Surrogate-model predictions

Formula; Symmetry; System; Theory; Result
h-boron nitride; -; substitutional Se impurity at the N site complexed with a substitutional As impurity at the N site; ML-HSE; pair binding energy for EF at midgap (energy released on pairing) -0.02 eV
wurtzite gallium(III) nitride; P6₃mc, hexagonal; interstitial Ga complexed with a substitutional Br impurity at the N site; ML-predicted HSE; pair binding energy for Br_N⁰ + Gaᵢ⁺¹ -> (Br_N-Gaᵢ)⁺¹ (energy released on pairing) 0.48 eV
alpha-quartz silicon dioxide; P3₂21, trigonal; N in an interstitial position complexed with a substitutional Ba impurity at the Si site; ML-estimated HSE; pair binding energy for Ba_Si⁻¹ + Nᵢ⁺¹ -> (Ba_Si-Nᵢ)⁰ (energy released on pairing) 3.57 eV
monoclinic ZrO2; P21/c; Ta on Zr's site next to Zr on O's site; surrogate HSE; pair binding energy for Ta_Zr⁺¹ + Zr_O⁺⁶ -> (Ta_Zr-Zr_O)⁺⁷ (energy released on pairing) -0.75 eV
monoclinic hafnium dioxide; -; N in an interstitial position complexed with a substitutional Te impurity at the O site; ML-estimated HSE; pair binding energy for Te_O⁺³ + Nᵢ⁺² -> (Te_O-Nᵢ)⁺⁵ (energy released on pairing) 0.16 eV
β-silicon nitride; -; Fe in an interstitial position complexed with a substitutional Nb impurity at the Si site; ML-estimated HSE; pair binding energy for EF at midgap (energy released on pairing) 0.65 eV
HfZrO4; Pc; Be on Hf's site next to interstitial Cr, an ordered alloy; ML-estimated HSE; pair binding energy for Be_Hf⁰ + Crᵢ⁺⁴ -> (Be_Hf-Crᵢ)⁺⁴ (energy released on pairing) 3.48 eV
cubic diamond (carbon); -; substitutional O dopant complexed with a substitutional Lu dopant; ML-HSE; pair binding energy for Lu_C⁻¹ + O_C⁻¹ -> (Lu_C-O_C)⁻² (energy released on pairing) 4.09 eV